* RaAu2O4 [I41/a], interstitial O: ML-DD-RSH-CAM (remark: further charges may be stable) (0/1-) defect level above the top of the valence band 2.85 eV
* Sr2CuO2Br [R-3m, No. 166], Li_Sr defect: ML-r²SCAN with HSE06 band edges (remark: further charges may be stable) (0/1-) defect level above the top of the valence band 1.49 eV